crystal  functional  remark  work of separation [J/m²]
BiFeO<sub>3</sub>(11-20)/BaSnO<sub>3</sub>(100)  ML-r2SCAN+rVV10  this method failed a lab check  1.83
PbS(100)/WSe<sub>2</sub>(0001)  ML-r2SCAN+rVV10  this method failed a lab check  0.38
RuO<sub>2</sub>(101)/MoP(10-11)  ML-r2SCAN+rVV10  this method failed a lab check  2.92
Bi<sub>4</sub>Se<sub>3</sub>(0001)/Nb<sub>3</sub>B<sub>2</sub>(110)  ML-r2SCAN+rVV10  this method failed a lab check  2.84
Ba<sub>2</sub>ZrO<sub>4</sub>(001)/ZnSnAs<sub>2</sub>(110)  ML-r2SCAN+rVV10  this method failed a lab check  0.63
C2/c ZrMo2O8(20-1) on P-3m1 AgScSe2(0001)  ML-r2SCAN+rVV10  this method failed a lab check  0.51
TaBO<sub>4</sub>(110)/BiF<sub>3</sub>(010)  ML-r2SCAN+rVV10  this method failed a lab check  1.30
Cc Cu2SnS3(010) on P4/mmm TiAl(110)  ML-r2SCAN+rVV10  this method failed a lab check  2.38
Y<sub>2</sub>GeO<sub>5</sub>(10-1)/monoclinic BiVO<sub>4</sub>(010)  ML-r2SCAN+rVV10  this method failed a lab check  1.18
GaF<sub>3</sub>(01-12)/LaFeO<sub>3</sub>(110)  ML-r2SCAN+rVV10  this method failed a lab check  1.73
Nb<sub>2</sub>B<sub>3</sub>(010)/TiS<sub>2</sub>(0001)  ML-r2SCAN+rVV10  this method failed a lab check  2.62
AlAs(110)/InGaN<sub>2</sub>(100) [wurtzite (11-20)]  ML-r2SCAN+rVV10  this method failed a lab check  1.50
ZnV<sub>2</sub>O<sub>6</sub>(201)/BaGeO<sub>3</sub>(001)  ML-r2SCAN+rVV10  this method failed a lab check  0.79
NaI(110)/CdTe(100), coincidence cell 2  ML-r2SCAN+rVV10  this method failed a lab check  0.39
Nb<sub>3</sub>B<sub>2</sub>(100)/CuAu<sub>3</sub>(110)  ML-r2SCAN+rVV10  this method failed a lab check  4.02
Pd(100)/GaAs(111)A, coincidence cell 2  ML-r2SCAN+rVV10  this method failed a lab check  3.05
tetragonal YSi<sub>2</sub>(103)/Si(100)  ML-r2SCAN+rVV10  this method failed a lab check  1.79
Fd-3m TiW(100) [bcc (100)] on Fm-3m ThO2(111)  ML-r2SCAN+rVV10  this method failed a lab check  1.60
Pm-3m TiRu(110) on Pmn21 Ag3PS4(100)  ML-r2SCAN+rVV10  this method failed a lab check  2.62
Pnma Sr2Sn(001) on R-3m B6P(0001)  ML-r2SCAN+rVV10  this method failed a lab check  1.98
δ-NbN(100)/CdCl<sub>2</sub>(0001), coincidence cell 2  ML-r2SCAN+rVV10  this method failed a lab check  0.51
cubic ZrO<sub>2</sub>(111)/Te(10-10)  ML-r2SCAN+rVV10  this method failed a lab check  0.32
Mg<sub>2</sub>Si(110)/Ta<sub>2</sub>GaC(0001)  ML-r2SCAN+rVV10  this method failed a lab check  3.10
P-421c Pd4Se(100) on P63/mmc C(0001)  ML-r2SCAN+rVV10  this method failed a lab check  0.79
Mo<sub>2</sub>C(010)/AlF<sub>3</sub>(0001)  ML-r2SCAN+rVV10  this method failed a lab check  1.35
SrO<sub>2</sub>(001)/TeO<sub>2</sub>(101)  ML-r2SCAN+rVV10  this method failed a lab check  0.45
Nb(110)/MgF<sub>2</sub>(110)  ML-r2SCAN+rVV10  this method failed a lab check  0.78
Nb<sub>2</sub>C(100)/BAs(110)  ML-r2SCAN+rVV10  this method failed a lab check  2.79
SnS<sub>2</sub>(0001)/GeSe(100)  ML-r2SCAN+rVV10  this method failed a lab check  0.29
ScS(100)/CoGa<sub>3</sub>(100)  ML-r2SCAN+rVV10  this method failed a lab check  1.45
RbAu(100)/LiOH(001)  ML-r2SCAN+rVV10  this method failed a lab check  0.23
WN(10-10)/LaOBr(001)  ML-r2SCAN+rVV10  this method failed a lab check  0.29